Crystal & Method & Remark & Interfacial work of separation [J m-2] \\
\hline
Ca₂ZnN₂(001) [I4/mmm] grown on TaO₂(100) [P4₂/mnm] & ML-r2SCAN+rVV10 & this method failed a lab check & 0.77 \\
Fm-3m YB12(110) on Pnma CaH2(001) & ML-r2SCAN+rVV10 & this method failed a lab check & 1.98 \\
Fd-3m HfMo2(110) on I-4 Cu2ZnGeTe4(001) & ML-r2SCAN+rVV10 & this method failed a lab check & 3.16 \\
Li₃Sb(110) [Fm3̄m] grown on MgSiN₂(100) [Pna2₁] & ML-r2SCAN+rVV10 & this method failed a lab check & 1.36 \\
ZrGe₂(001) [Cmcm] grown on RbLaSe₂(101̄4) [R3̄m] & ML-r2SCAN+rVV10 & this method failed a lab check & 0.71 \\
YSe(100) [Fm3̄m] grown on NbRu(101) [P4/mmm] & ML-r2SCAN+rVV10 & this method failed a lab check & 2.14 \\
Pm-3m TiRe(100) on R-3m AgInO2(01-12), fit 2 & ML-r2SCAN+rVV10 & this method failed a lab check & 3.35 \\
HfO₂(110) [Fm3̄m] grown on GaPO₄(0001) [P3₁21] & ML-r2SCAN+rVV10 & this method failed a lab check & 2.56 \\
CuAl(101̄) [C2/m] grown on BaSnO₃(100) [Pm3̄m] & ML-r2SCAN+rVV10 & this method failed a lab check & 2.59 \\
YNi₂(111) [Fd3̄m] grown on PrSF(001) [P4/nmm] & ML-r2SCAN+rVV10 & this method failed a lab check & 1.79 \\
Pd₂Si(101̄0) [P6̄2m] grown on PbTiO₃(100) [Pm3̄m] & ML-r2SCAN+rVV10 & this method failed a lab check & 1.56 \\
NiSi₂(111) [Fm3̄m] grown on Ir₃Si(101) [I4/mcm] & ML-r2SCAN+rVV10 & this method failed a lab check & 4.04 \\